Machine-learning estimates, not calculations

Formula & Symmetry & System & Theory & Remark & Result \\
\hline
2H-WS2 & P63/mmc & carbon replacing a sulfur atom paired with a selenium atom occupying a sulfur site & surrogate HSE06 & shallow levels aren't counted & (0/-1) level measured from the valence band maximum 0.57 eV \\
theta-Al2O3 & - & F at a site normally held by O adjacent to S occupying one O site & ML-predicted HSE06 & shallow levels aren't counted & transition level above valence band (+3/+1) 0.77 eV \\